crystal & space group & system & theory & remark & result \\
\hline
C12H12N4NiO4 & Fddd & N and Ni on each other's sites, charge: 0 & ML-r2SCAN & - & formation energy of a pair of neighbouring anti-site defects 3.80 eV \\
Na$_{3}$OCl(110)/GdAlO$_{3}$(001) & - & - & ML-r²SCAN+rVV10 with HSE06 band edges & 4f levels left out & band offset VBM(Na$_{3}$OCl) − VBM(GdAlO$_{3}$) 1.58 eV \\
tetragonal RbSn$_{2}$Br$_{5}$ & I4/mcm & (213) surface plane & ML-r²SCAN+rVV10 & - & specific surface energy 0.23 J m⁻² \\
amorphous Si0.7Sc0.3O1.13N0.48 on monolayer WS2 & - & - & ML-r²SCAN with hybrid band edges & a learned potential made the glass; this method failed a lab check & conduction band offset (barrier for electrons) 1.98 eV \\